Learned estimates of DFT results for known or invented materials.

We ran ML-r²SCAN+rVV10 with HSE06 band edges on Se on Br's site in CsNb4Br11 in Pmma (in the growth that favours it most) (remark: further charges may be stable) and found that its formation energy ΔEf with the Fermi level at the center of the bandgap is 0.33 eV.
We ran ML-r²SCAN with HSE06 band edges on C on P's site in Au3SnP7 in P21/m (in the growth that favours it most) (remark: further charges may be stable) and found that its formation energy ΔEf with the Fermi level at the center of the bandgap is 1.68 eV.
We ran an ML model of the study of a defect (r²SCAN+rVV10, against HSE06's band edges) on In_{Bi} in Bi4As2Se3 in P-3m1 (remark: further charges may be stable) and found that its mid-gap defect formation energy in the most favourable chemical-potential limit is 0.37 eV.
We ran an ML model of the study of a defect (r²SCAN, against HSE06's band edges) on C_{As} in AsIO5 in Cc (remark: further charges may be stable) and found that its mid-gap defect formation energy in the most favourable chemical-potential limit is 1.67 eV.
We ran ML-r²SCAN with HSE06 band edges on Mg_{Pb} in PbMgO3 in R-3 (growth conditions giving the lowest defect formation energy) (remark: further charges may be stable) and found that its formation energy ΔEf with the Fermi level at the center of the bandgap is 3.16 eV.
We ran ML-r²SCAN+rVV10 with HSE06 band edges on interstitial H in K2SnSe2S in C2/m (in the growth that favours it most) (remark: further charges may be stable) and found that its formation energy ΔEf with the Fermi level at the center of the bandgap is 1.28 eV.
When B_{i} in lutetium hafnate in C2/m is calculated with an ML model of the study of a defect (r²SCAN, against HSE06's band edges) (remark: further charges may be stable), the mid-gap defect formation energy in the most favourable chemical-potential limit is 0.55 eV.
We ran ML-r²SCAN with HSE06 band edges on Li_{Ca} in InCaF5 in C2/c (growth conditions giving the lowest defect formation energy) (remark: further charges may be stable) and found that its formation energy ΔEf with the Fermi level at the center of the bandgap is 0.16 eV.
When N_{O} in In6PtGe2O9 in Fm-3m (growth conditions giving the lowest defect formation energy) is calculated with ML-r²SCAN with HSE06 band edges (remark: further charges may be stable), the formation energy ΔEf with the Fermi level at the center of the bandgap is 1.76 eV.
We ran ML-r²SCAN with HSE06 band edges on interstitial H in Sr2BN2F in Pnma (in the growth that favours it most) (remark: further charges may be stable) and found that its formation energy ΔEf with the Fermi level at the center of the bandgap is 1.14 eV.
We ran ML-r²SCAN with HSE06 band edges on C on H's site in C3H7CdNO6 in Pna21 (in the growth that favours it most) (remark: further charges may be stable) and found that its formation energy ΔEf with the Fermi level at the center of the bandgap is 2.10 eV.
When H_{i} in TaCoO4 in Pnna is calculated with an ML model of the study of a defect (r²SCAN, against HSE06's band edges) (remark: further charges may be stable), the mid-gap defect formation energy in the most favourable chemical-potential limit is 0.08 eV.
We ran ML-r²SCAN with HSE06 band edges on Sr_{i} in SrCa2O3 in P4/mbm (growth conditions giving the lowest defect formation energy) (remark: further charges may be stable) and found that its formation energy ΔEf with the Fermi level at the center of the bandgap is 4.54 eV.
We ran an ML model of the study of a defect (r²SCAN, against HSE06's band edges) on interstitial H in ZrSiO4 in I41/amd (remark: further charges may be stable) and found that its mid-gap defect formation energy in the most favourable chemical-potential limit is 1.35 eV.
When N_{O} in BaNaP3O9 in P2_12_12_1 (growth conditions giving the lowest defect formation energy) is calculated with ML-r²SCAN with HSE06 band edges (remark: further charges may be stable), the formation energy ΔEf with the Fermi level at the center of the bandgap is 0.93 eV.
When V_{Cu} in Cu2Ge2Se3S in C2 (growth conditions giving the lowest defect formation energy) is calculated with ML-r²SCAN with HSE06 band edges (remark: further charges may be stable), the formation energy ΔEf with the Fermi level at the center of the bandgap is 0.09 eV.
When Al_{Mg} in Ga2MgSiN4 in I-42m (growth conditions giving the lowest defect formation energy) is calculated with ML-r²SCAN with HSE06 band edges (remark: further charges may be stable), the formation energy ΔEf with the Fermi level at the center of the bandgap is -0.40 eV.
We ran ML-r²SCAN with HSE06 band edges on Sb on Se's site in RhPSe in P213 (in the growth that favours it most) (remark: further charges may be stable) and found that its formation energy ΔEf with the Fermi level at the center of the bandgap is 0.89 eV.
We ran ML-r²SCAN+rVV10 with HSE06 band edges on V_{In} in ZrInSe3 in R-3 (growth conditions giving the lowest defect formation energy) (remark: further charges may be stable) and found that its formation energy ΔEf with the Fermi level at the center of the bandgap is 0.28 eV.
We ran ML-r²SCAN with HSE06 band edges on Zn_{i} in CdBeSi2P4 in I-4 (growth conditions giving the lowest defect formation energy) (remark: further charges may be stable) and found that its formation energy ΔEf with the Fermi level at the center of the bandgap is 2.48 eV.
When V_{Te} in Ga2GeTe in I-42d (growth conditions giving the lowest defect formation energy) is calculated with ML-r²SCAN with HSE06 band edges (remark: further charges may be stable), the formation energy ΔEf with the Fermi level at the center of the bandgap is 2.36 eV.
When Al_{Zn} in BeZn3Se4 in P-43m (growth conditions giving the lowest defect formation energy) is calculated with ML-r²SCAN with HSE06 band edges (remark: further charges may be stable), the formation energy ΔEf with the Fermi level at the center of the bandgap is -0.02 eV.
When Sn_{N} in Hf2N2IBr in P2_1/m is calculated with an ML model of the study of a defect (r²SCAN+rVV10, against HSE06's band edges) (remark: further charges may be stable), the mid-gap defect formation energy in the most favourable chemical-potential limit is 3.42 eV.
When Se_{Zn} in Zn8TeSe7 in F-43m (growth conditions giving the lowest defect formation energy) is calculated with ML-r²SCAN+rVV10 with HSE06 band edges (remark: further charges may be stable), the formation energy ΔEf with the Fermi level at the center of the bandgap is 2.51 eV.